Q: What does ML-r2SCAN and r2SCAN+rVV10 give for InFe₃Se₄ (space group P6₃mc, #186)?
A: The static relative permittivity is 11.2.

Q: What does ML-r2SCAN meta-GGA give for CsUH₂₃C₃₀O₁₅ (space group P1̄, #2)?
A: The effective hole mass is 13.4 m_e.

Q: What does ML-r2SCAN meta-GGA give for Sr₃Hf₃TiV₂Co₆ (space group Amm2, #38)?
A: The intraband plasma frequency is 1.93 eV.

Q: What does ML-r2SCAN+rVV10 give for Au (001) on W₂C (101) (remark: this method failed a lab check)?
A: The reversible work per unit area to separate the interface into two free surfaces is 3.12 J/m^2.

Q: What does ML-r2SCAN+rVV10 with HSE06 band edges give for Te incorporated on the Sb sublattice in K₃Sb (space group Fm3̄m, #225) (remark: further charges may be stable)?
A: The (0/+1) thermodynamic transition level above the valence band edge is 1.51 eV.

Q: What does ML-r2SCAN with HSE06's shift give for amorphous Ca50B29Al14Mo7 oxide (remark: a learned potential made the glass; this method failed a lab check)?
A: The predicted Tauc gap energy ET is 4.53 eV.

Task: estimate the ML-r2SCAN+rVV10 result for Cd8O7Se (space group Pna21).
Answer: modulus of rigidity 13.8 GPa

Task: estimate the ML-DFT-LDA result for Ti₆Ni₁₆Si₇ G-phase.
Answer: modulus of rigidity 115 GPa

Task: estimate the ML-r2SCAN meta-GGA result for Si₃Ge₃S₂O₁₄ (space group P3̄, #147).
Answer: static relative permittivity 7.4

Q: What does ML-HSE06 + SOC give for the CdS–AlAs₁₋ₓPₓ (x = 0.3125) heterointerface, strained to GaAs (110) (remark: this method failed a lab check)?
A: The valence band offset Ev(CdS) − Ev(AlAs₀.₆₈₇₅P₀.₃₁₂₅) is -0.83 eV.

Task: estimate the ML-r2SCAN with HSE06 band edges result for N incorporated on the O sublattice in MoO₃ (space group Pna2₁, #33) (in the growth limit that most favours this defect) (remark: further charges may be stable).
Answer: E_form (EF at midgap) 3.50 eV

Task: estimate the ML-r2SCAN meta-GGA result for Ba4LuIr3O12 (space group R-3m).
Answer: predicted energy gap 0.00 eV

Q: What does ML-r2SCAN meta-GGA give for Zn₃Nb (space group Pmmn, #59)?
A: The intraband plasma frequency is 3.89 eV.

Q: What does ML-r2SCAN with HSE06 band edges give for the Pt₂Sn₃/GaAs (110) interface (remark: this method failed a lab check)?
A: The Schottky barrier Φn is 0.77 eV.

Q: What does ML-r2SCAN meta-GGA give for a crystalline HfWC₂ electrode on amorphous HfO₂, with 2 interfacial O atoms per nm² (remark: a learned potential made the glass)?
A: The unrelaxed W_sep is 3.77 J/m^2.

Task: estimate the ML-r2SCAN+rVV10 result for CoSi₂ (110) grown on BaNb₄O₆ (100), lattice match 3 (remark: this method failed a lab check).
Answer: work per unit area to separate the interface into two free surfaces 2.64 J/m^2

Task: estimate the ML-r2SCAN+rVV10 result for Ru₁₁TcS₄₈ (space group P1, #1).
Answer: modulus of rigidity 20.4 GPa

Task: estimate the ML-r2SCAN meta-GGA result for a (100)-oriented surface of YCoIn₅ (space group P4/mmm, #123).
Answer: electron work function 4.21 eV

Q: What does ML-r2SCAN with HSE06's shift give for Ge₀.₁₉Te₀.₅₇S₀.₂₄ glass (remark: a learned potential made the glass; this method failed a lab check)?
A: The predicted Tauc gap energy ET is 0.78 eV.

Q: What does ML-r2SCAN+rVV10 with HSE06 band edges give for an YNi₂ (111) contact on AgAlS₂ (101) (remark: this method failed a lab check)?
A: The Schottky barrier Φn is 0.91 eV.

Task: estimate the ML-r2SCAN+rVV10 with HSE06 band edges result for single-layer MoTe₂ on a HfN (100) electrode (remark: this method failed a lab check).
Answer: Schottky barrier Φn 0.50 eV

Q: What does ML-r2SCAN with HSE06 band edges give for a native Gd interstitial in Gd₃B₅Te₁₂ (space group Pmna, #53) (in the growth limit that most favours this defect) (remark: further charges may be stable)?
A: The E_form (EF at midgap) is 3.59 eV.

Q: What does ML-r2SCAN meta-GGA give for Sr₆MnSn₄Sb₄N₄ (space group P4/mmm, #123)?
A: The modulus of rigidity is 35.0 GPa.

Task: estimate the ML-r2SCAN+rVV10 result for C₁₀H₁₃ClN₂O₄S (space group C2/m, #12).
Answer: bulk modulus K 14.2 GPa

Q: What does ML-r2SCAN+rVV10 with HSE06 band edges give for single-layer GaTe on a Cd (101̄0) electrode (remark: this method failed a lab check)?
A: The Schottky barrier Φn is 0.53 eV.

Task: estimate the ML-r2SCAN+rVV10 with HSE06 band edges result for Na₂Se (111) on top of ZnSnP₂ (110).
Answer: valence band offset Ev(Na₂Se) − Ev(ZnSnP₂) -0.55 eV

Q: What does ML-r2SCAN+rVV10 give for a neutral Sb vacancy in CaLaSb2Te2As (space group P4/nmm) (Sb-rich)?
A: The ΔEf is 0.56 eV.

Q: What does ML-r2SCAN meta-GGA give for a crystalline Nb₃Mo electrode on amorphous ZrO₂ (remark: a learned potential made the glass; this method failed a lab check)?
A: The effective workfunction Φ_eff is 3.72 eV.

Task: estimate the ML-r2SCAN+U+rVV10 result for NiFe₂Cl₆ (space group P2/m, #10).
Answer: me* 12.2 m_e

Task: estimate the ML-r2SCAN meta-GGA result for SiLaTaOxNy glass (Si:La:Ta = 64:32:4, O:N = 88:12) (remark: a learned potential made the glass).
Answer: formation energy per atom (ΔEf) -2.95 eV atom⁻¹

Task: estimate the ML-r2SCAN meta-GGA result for a (112)-oriented surface of ScMg₆Si₂ (space group P4/mmm, #123).
Answer: r²SCAN ΔE_ads(H) -0.45 eV

Q: What does ML-r2SCAN+U give for a (001)-oriented surface of Mg₃CoRu₂O₉ (space group Cmcm, #63)?
A: The γ_surf is 1.32 J/m^2.